Estimates, from a fitted model

Columns: ML-estimated average atomic volume [Å³]; ML-estimated thermal conductivity [W/(cm K)]; ML-estimated shear modulus [GPa]; ML-estimated enthalpy of formation from the elements [eV/atom]; ML-estimated bulk modulus [gigapascals]
RuO₂H₆ 8.1 0.0370 17 -0.61 26.0
H₃.₈₈Li₀.₁₂WBr₂O₃ 14.6 0.0170 11 -1.1 18.5
Ba4F6O 19.9 0.0196 26 -3.9 58
Hg3Ga2O6 (R-3c) 13.8 0.0264 30 -1.2 93
K₂SnP₂ 31 0.0167 11 -0.49 22.9
Ga₂H₁₄C₄Se₅S₂ 14.4 0.0161 6.1 -0.16 11.2
As₂H₄AuF₁₆ 12.6 0.0128 6.9 -1.8 13.3
Rb4FeBr6 36 0.0069 7.0 -1.7 15.5
SmNaCs₂Mo₃S₁₂ (R3c) 28 0.0081 10 -1.0 19.0
GeH5C5Cl3 15.0 0.0210 4.1 -0.18 8.1
CaO6 14.1 0.0199 13 -0.8 24.5
PtH6C2SO4 10.7 0.0171 8 -0.71 16.7
K₂Pr₄Ag₂P₂O₁₃ 14.5 0.0117 43 -2.8 98
YGa₂Rh₂ 17.6 0.234 36 -0.8 129
Be₄V₃ 10.5 0.342 100 -0.18 153
LiH₁₀C₅OIP₂ 12.4 0.0164 5.8 -0.23 9.8